{"formula": "RbMg2InTe4", "sg": "P21", "xc": "ML-r2SCAN", "r2SCAN-calculated ε_inf": 5.33}
{"formula": "Ba4Ca2Zr3Ti3Se18", "sg": "C2/m", "xc": "ML-r2SCAN", "r2SCAN-calculated ε_inf": 9.3}
{"formula": "monoclinic Cu2Si4O11", "sg": "P21", "xc": "ML-HSE06, on the structure from r2SCAN+U", "optical dielectric constant ε_∞ calculated with HSE06": 3.10}
{"formula": "hexagonal Ga3In3Al2Sr6As12", "sg": "P63/m", "xc": "ML-r2SCAN", "optical permittivity ε_opt": 10.0}
{"formula": "hexagonal Ba3SbBO3", "sg": "P63/mmc", "xc": "ML-r2SCAN", "r2SCAN-calculated ε_inf": 5.01}
{"formula": "orthorhombic rubidium iron selenide RbFe2Se3", "sg": "Cmcm", "xc": "ML-r2SCAN+rVV10 and HSE06", "optical permittivity ε_opt": 6.11}
{"formula": "hexagonal MgBa3P2O9", "sg": "P63/mmc", "xc": "ML-HSE06", "optical permittivity ε_opt": 3.03}
{"formula": "tetragonal strontium silver fluoride SrAg2F8", "sg": "I422", "xc": "ML-HSE06", "optical permittivity ε_opt": 2.42}
{"formula": "monoclinic protactinium vanadium indium oxide Pa2VIn3O12", "sg": "P21", "xc": "ML-HSE06", "optical permittivity ε_opt": 4.74}
{"formula": "monoclinic hafnium niobium oxide HfNb2O7", "sg": "C2/c", "xc": "ML-r2SCAN", "r2SCAN-calculated ε_inf": 5.07}
{"formula": "C7H8BrNO2S", "sg": "P21/c", "xc": "ML-HSE06, on the structure from r2SCAN+rVV10", "optical dielectric constant ε_∞ calculated with HSE06": 2.85}
{"formula": "monoclinic Sc4N2O3", "sg": "C2/c", "xc": "ML-HSE06", "optical permittivity ε_opt": 5.26}